Properties predicted by machine learning

Within ML-GW (G0W0 from r²SCAN), C8H4O4Sn (C2, #5) is found to have an estimated band gap of 4.67 eV.
Within ML-HSE06 with spin–orbit coupling, In0.125Al0.6875Ga0.1875As/In0.3125Al0.6875As0.875P0.125 on GaAs(110) (remark: this method failed a lab check) is found to have a CBO (In0.3125Al0.6875As0.875P0.125 − In0.125Al0.6875Ga0.1875As) of -0.12 eV.
Within ML-HSE06 with spin–orbit coupling, Al0.9375Ga0.0625Sb/Al0.0625Ga0.9375As0.8125P0.1875 on GaAs0.8125P0.1875(001) (remark: this method failed a lab check) is found to have a VBO (Al0.9375Ga0.0625Sb − Al0.0625Ga0.9375As0.8125P0.1875) of 0.89 eV.
Within ML-r²SCAN+rVV10, 1L-SnSe2 on a RuO2(110) electrode is found to have an energy per unit area to separate the interface into unrelaxed slabs of 0.38 J/m².
Within ML-r²SCAN+rVV10, I-43d Y2C3(100) on Fm-3m Rb2S(111) (remark: this method failed a lab check) is found to have a work of separation (WoS) of 0.66 J/m².
Within ML-DFT-r2SCAN, a (001) slab of BePtI6 (P-1, #2) is found to have a VBM depth below vacuum of 6.24 eV.
the monoclinic V2O5(001)/trigonal HfS2(0001) interface was studied in ML-r²SCAN+rVV10 with HSE06 band edges, where its VBO (V2O5 − HfS2) equals -2.35 eV.
largely disordered Cu3Ba on amorphous ZrO2 with 4.5 O/nm² between them was studied in ML-DFT-r2SCAN (remark: a learned potential made the glass), where its work per unit area to separate the interface without relaxation equals 2.64 J/m².
Within ML-DFT-r2SCAN, Mg3Ru (Pmmn, #59) is found to have a G-modulus of 36.4 GPa.
1L-WSi2N4 on a RuO2(110) electrode was studied in ML-r²SCAN+rVV10, where its energy per unit area to separate the interface into unrelaxed slabs equals 0.41 J/m².
Within ML-DFT-HSE06, LiSr3OsO6 (C2, #5) is found to have an ε_inf of 3.97.
Within ML-DFT-r2SCAN, ZnS(110) with an Er3Si5 overlayer is found to have an energy per unit interface area of -0.61 J/m².
CsAgCl4 (Pma2) was studied in ML-r²SCAN+rVV10, where its effective mass of electrons equals 2.23 m_0.
MgPd(NH2)2F2 (P21, #4) was studied in ML-DFT-r2SCAN, where its high-frequency dielectric constant ε∞ (r2SCAN) equals 3.25.
Zr0.71Ba0.2Nb0.09OxNy glass (N/(N+O) = 0.16) was studied in ML-r²SCAN+rVV10 (remark: a learned potential made the glass), where its Young's modulus (Y) equals 103 GPa.
Nb2CSe2 in bilayer form was studied in ML-r²SCAN+rVV10 (remark: this method failed a lab check), where its reversible work of separation per unit interface area equals 0.386 J/m².